Surrogate-model predictions

Formula  Space group  System  Functional  Result
bulk hexagonal BN  -  1NN complex of one Ni atom in an interstitial position with Y at a site normally held by B  ML-estimated HSE06  binding energy (positive if they attract) (Y_B(0) + Ni_i(-1) → Y_B–Ni_i(-1)) 1.5 eV
monoclinic HfO2  -  B on Hf's site next to Hf on O's site  estimated HSE06  association energy for B_Hf(-1) + Hf_O(+6) → B_Hf–Hf_O(+5) 4.48 eV
4H-SiC  -  Si on the C sublattice next to La on the C sublattice  estimated HSE06  binding energy associated with La_C(+3) + Si_C(+1) → La_C–Si_C(+4) 0.6 eV
TaN  P-6m2  substitutional Ru on the N sublattice diffusing with a N vacancy, WC-type  estimated r2SCAN  migration enthalpy 4.88 eV